ML-r2SCAN+rVV10 with HSE06 band edges gives a copper (110) contact to phosphorene monolayer (remark: this method failed a lab check) an n-SBH of 0.4 eV.